These calculated values have been blurred a little, so none is exact.

Q: What is the approximate r²SCAN+rVV10 interfacial work of separation for a film of tetragonal Pb₂ZrTiO₆(110) [perovskite (100)] on spinel ZnCr₂O₄(100)? A: about 2.31 J m⁻².
The segregation energy relative to the bulk obtained with approximate HSE06 + SOC for a-Ti₀.₅₀Si₀.₅₀/Si interface model 6 with B_Si in plane 3 (site 3, 4 Si in the first shell) is about -0.8 eV.
We report the approximate PBE0 trap depth Ec − Et (-/2-) for the vacancy–N complex (Va_O–N_O) in monoclinic ZrO₂ (remark: at or just beyond a band edge in HSE06) as 0.24 eV.
Density functional theory with approximate HSE06 + SOC puts the valence-band offset (MgS₀.₃₁₂₅Se₀.₆₈₇₅ minus Zn₀.₁₈₇₅Cd₀.₈₁₂₅S) for the interface of MgSe₀.₆₈₇₅S₀.₃₁₂₅ with Cd₀.₈₁₂₅Zn₀.₁₈₇₅S grown on Zn₀.₁₈₇₅Cd₀.₈₁₂₅S(001) at about -0.06 eV.
Evaluating the n-SBH change for substitutional S on Si site 5 (8 Ti and 1 Si neighbors) in the film of the amorphous Ti₀.₅₀Si₀.₅₀/Si contact (sample 3) with approximate HSE06 + SOC gives 0.29 eV.
For Mn migration by the interstitial mechanism in GeO2 (P42/mnm, rutile, charge +3, unpaired electrons: 4), we find the approximate HSE migration energy barrier along the [0 0 1] direction to be about 0.4 eV.
The approximate HSE number for the trap level Et − Ev (+/0) of the Si–Si complex (Si_Hf–Si_Hf) in polar orthorhombic HfO₂ (No. 29) is 0.89 eV.
The approximate r²SCAN+rVV10 with HSE06 band edges data give the valence-band offset (ZrO₂ minus Sb₂Te₃) for cubic ZrO₂(111) grown on rhombohedral Sb₂Te₃(0001) as about -2.7 eV.
The value we adopt for the approximate r²SCAN interface segregation energy with respect to a bulk-like site in In₀.₂₅Ga₀.₇₅N of Mg in place of Ga or In at the interface of In0.25Ga0.75N on GaN(0001) (2.85×10¹⁴ per cm²) is about 0.03 eV.
Question: For the Nb–C complex (Nb_Hf–C_O) in monoclinic HfO₂ (No. 14), what is the relative energy of the most stable configuration found at 3.84 Å separation (q = -1, closest pair set to zero) in approximate r²SCAN? Answer: 1.2 eV.
With exchange and correlation described by approximate HSE, the pair binding energy for (P_Ge–Va_Ge)⁻ from P_Ge⁺ + Va_Ge²⁻ (energy cost of separating the pair) for P on Ge's site next to a vacancy of Ge in zinc-blende SiGe (F-43m, an ordered alloy) (remark: P_Ge–v_Ge(-1) can rearrange into a lower defect; the host may rearrange around P_Ge–v_Ge(-1); P_Ge–v_Ge can rearrange into a lower defect; v_Ge(-2) can rearrange into a lower defect) is about 0.88 eV.
In approximate r²SCAN, the energy of the highest saddle point for an impurity jump associated with migration of the Ge_Zr–Va_Zr pair in ZrO₂ (No. 14, monoclinic, charge state -4) is about 2.0 eV.
Result for Ag migration by the vacancy mechanism in Ti (P63/mmc, hcp, on Ti's site, paired with a vacancy of Ti), approximate r²SCAN level, monovacancy formation energy: 2.1 eV.
Modelling Sn migration by the vacancy mechanism in Au (Fm-3m, fcc, on Au's site, paired with a vacancy of Au) with approximate r²SCAN, one finds that the E_bind of the vacancy-impurity complex (attractive if > 0) is about 0.25 eV.
With approximate r²SCAN, the migration energy barrier along the [0 0 1] direction for Ge hopping between interstitial positions in ZrSiO₄ (No. 141, zircon-type, charge state +4) (remark: r2SCAN's barrier changed by +0.51 eV from the smaller supercell to the larger, so it may not be converged in the cell's size) is 1.09 eV.
